Estimates from a network trained on simulations for materials that may not exist:

Calculations on Li3SbSe4 (space group Pmn21) with ML-G₀W₀@HSE06 with spin-orbit coupling yield a predicted E_gap of 3.17 eV.

With ML-HSE06, we obtain for ErY3O6 (space group No. 148) (remark: 4f levels left out) a predicted E_gap of 5.99 eV.